Surrogate-model predictions

{"formula": "monoclinic ZrO2", "case": "nearest-neighbor pair of a Ni atom at an interstitial site and a Mn_i interstitial", "xc": "ML-HSE06", "complex binding energy for total charge +1 [eV]": 0.52}
{"formula": "4H-SiC", "case": "I_C-Si_C complex", "xc": "estimated HSE06", "binding energy when E_F lies at the valence band's top [eV]": -0.32}
{"formula": "monoclinic HfO2", "sg": "P21/c", "case": "complex of Fe on the Hf site and a H_i interstitial", "xc": "ML-HSE06", "binding energy (positive if they attract) (Fe_Hf(-2) + H_i(+1) → Fe_Hf–H_i(-1)) [eV]": 1.14}